Machine-learning estimates, not calculations

| Crystal | Case | Method | Remark | Result |
|---|---|---|---|---|
| Si | diffusion of silicon-site carbon via silicon vacancies, q = 0 | surrogate DFT-r2SCAN | - | migration barrier 2.44 eV |
| monoclinic HfO2 | vanadium hopping between interstitial positions, q = +2 | ML-predicted DFT-r2SCAN | - | migration barrier 2.97 eV |
| 4H-SiC | substitutional nickel on the silicon site complexed with the carbon self-interstitial | ML-estimated DFT-HSE06 | shallow levels aren't counted | ε(0/+) − Ev 0.88 eV |
| corundum (Al2O3) | substitutional beryllium on the aluminum site complexed with substitutional zirconium on the aluminum site | ML-estimated DFT-HSE06 | shallow levels aren't counted | ε(-/0) − Ev 6.58 eV |
| low quartz (SiO2) | substitutional arsenic on the oxygen site complexed with substitutional tin on the silicon site | surrogate DFT-HSE06 | - | association energy ((As(O)-Sn(Si))[+] formed from As(O)[+] + Sn(Si)[0], energy released on pairing) 1.03 eV |